Surrogate-model predictions

Formula  Theory  Remark  Result
Co₂AlSi₂(11-20)/LaZn₅(11-21) interface  ML-r²SCAN+rVV10  -  work of separation per unit area 2.56 J m-2
Ti(0001)/BN(0001) (layered boron nitride type)  ML-r²SCAN+rVV10  this method failed its lab check  interface separation energy 0.76 J m-2
MgSe(100)/AlP(100) interface  ML-r²SCAN+rVV10  -  work of separation per unit area 1.16 J m-2
Zr₅Si₃(0001)/FeCo(110) interface  ML-r²SCAN+rVV10  -  work of separation per unit area 3.81 J m-2
Fm-3m LiI(111) on C2/m In2Ge2O7(010)  ML-r²SCAN+rVV10  -  work of separation per unit area 1.23 J m-2
Pnma GeSe(100) on P-3m1 La2O3(01-11)  ML-r²SCAN+rVV10  -  work of separation per unit area 0.66 J m-2
V(110) on SrSnO3(001) (orthorhombic perovskite structure)  ML-r²SCAN+rVV10  this method failed a lab check: a work of adhesion's change between two substrates  interface separation energy 4.5 J m-2
VB(010)/V₃Ge(100) interface  ML-r²SCAN+rVV10  -  work of separation per unit area 5.13 J m-2
cubic GeTe(110)/BaSnO₃(110) interface  ML-r²SCAN+rVV10  -  work of separation per unit area 1.32 J m-2
Co₂B(110)/Mo₃Ga(100) interface  ML-r²SCAN+rVV10  -  work of separation per unit area 5.16 J m-2
TaN(10-10) (P-6m2)/Y₆WO₁₂(11-20) interface  ML-r²SCAN+rVV10  this method failed a lab check: work of separation  work of separation per unit area 1.02 J m-2
Rh(111)/Al₂O₃(11−20) (corundum type)  ML-r²SCAN+rVV10  this method failed a lab check: a work of adhesion's change between two substrates  interface separation energy 1.68 J m-2
IrSi(010)/Pd₇Se₄(110) interface  ML-r²SCAN+rVV10  -  work of separation per unit area 2.82 J m-2
HfMo₂(111)/trigonal Pr₂O₃(0001) interface  ML-r²SCAN+rVV10  this method failed a lab check: work of separation  work of separation per unit area 2.09 J m-2
YGe₃(001)/AgScSe₂(0001) interface  ML-r²SCAN+rVV10  this method failed a lab check: work of separation  work of separation per unit area 1.41 J m-2
V₃Ge(100)/Ag(100) interface  ML-r²SCAN+rVV10  -  work of separation per unit area 2.36 J m-2